formula  symmetry  case  method  remark  result
NbCs2Se3  Cmcm  -  ML-r2SCAN+rVV10  -  electron effective mass 1.5 m_e
TlCdBiF6  Imma  -  ML-r2SCAN  -  electron effective mass 1.3 m_e
ZrNa2Cl2F4  C2/m  -  ML-r2SCAN  -  effective hole mass 4 m_e
Al2AgSbTe2  Cm  -  ML-G0W0 with spin-orbit coupling  -  estimated bandgap 1.6 eV
Zn2SbBr  Fd-3m  -  ML-r2SCAN+rVV10  -  bulk modulus K 37 GPa
TiCaN2(001) surface  P4/nmm  -  ML-r2SCAN  -  surface energy σ 1.0 J m-2
NbHfC  Pmn2_1  -  ML-r2SCAN  -  shear modulus G 111 GPa
Sr3Si2B6O16  P-1  -  ML-HSE06  -  estimated bandgap 7.6 eV
gold (Au)  -  dilute Sc impurity  ML-r2SCAN  -  impurity solution energy relative to its pure element -2.5 eV
TaAlCa2S6  R-3m  -  ML-HSE06  -  estimated bandgap 0.8 eV
TiAl3(112) on a ZnSiAs2(100) substrate  -  -  ML-r2SCAN+rVV10 with HSE06 band edges  this method failed a lab check  Schottky barrier height for electrons 1.2 eV
Cu2Li2O3  C2  -  ML-HSE06  -  estimated bandgap 2.9 eV
Rh2CuSn4  R-3m  (10-17) surface  ML-r2SCAN+rVV10  -  surface energy σ 1.2 J m-2
ZnNi4Ta  R3m  -  ML-r2SCAN  -  estimated bandgap 0.0 eV
Na2CdCl4  Pbam  -  ML-HSE06  -  electronic contribution to the dielectric constant 2.8
TiRh3/Ge(110) interface  -  -  ML-r2SCAN with HSE06 band edges  this method failed a lab check  Schottky barrier height for electrons 0.6 eV